Machine-learning estimates, not calculations

Within estimated HSE06, Hf on the Zr sublattice adjacent to a single Lu atom replacing Zr in monoclinic ZrO2 in P21/c is found to have a defect-pair binding energy for Hf_Zr(0) + Lu_Zr(0) → Hf_Zr–Lu_Zr(0) of 0 eV.

Carbon on the arsenic site beside an aluminum atom occupying a boron site in cubic BAs in F-43m was studied in estimated HSE06, where its binding energy at E_F = mid-gap equals 0.59 eV.

Within surrogate HSE06, the nearest-neighbour configuration of K occupying one La site and N on the O sublattice in hexagonal La2O3 is found to have an association energy for K_La(-2) + N_O(+4) → K_La–N_O(+2) of 1.83 eV.

Within ML-HSE06, a single O vacancy and the Hf interstitial on neighbouring sites in ferroelectric orthorhombic HfO2 is found to have a binding energy (positive if they attract) (v_O(+2) + Hf_i(+4) → v_O–Hf_i(+6)) of -1.01 eV.

Within ML-HSE06, interstitial Cr and the V_Si defect on neighbouring sites in diamond cubic Si in Fd-3m is found to have a binding energy (positive if they attract) (v_Si(0) + Cr_i(+1) → v_Si–Cr_i(+1)) of 2 eV.

Within ML-HSE06, substitutional Si on the Zn site in the first coordination shell of an interstitial Cr atom in zinc-blende ZnTe is found to have a binding energy with the Fermi level at the valence band's top of -0.71 eV.

Barium replacing an aluminum atom next to hafnium on the aluminum site in theta-Al2O3 was studied in ML-predicted HSE06, where its binding energy (positive if they attract) (Ba_Al(-1) + Hf_Al(+1) → Ba_Al–Hf_Al(0)) equals 0.71 eV.

Within estimated HSE06, the O monovacancy as a nearest neighbour of Mn substituting for Sn in rutile SnO2 is found to have a binding energy associated with Mn_Sn(+1) + v_O(+2) → Mn_Sn–v_O(+3) of -0.32 eV.